Machine-learning estimates, not calculations

Q: What does ML-r2SCAN give for interstitial Ru atoms carrying total charge +1 in C [Fd-3m] (diamond-cubic)?
A: The energy barrier for diffusion (excluding formation) is 2.81 eV.

Q: What does surrogate r2SCAN give for vacancy-mediated Ag diffusion in BAs [F-43m] (zinc-blende, on B's site, paired with a vacancy of B, charge -1)?
A: The rate-limiting migration barrier is 3.56 eV.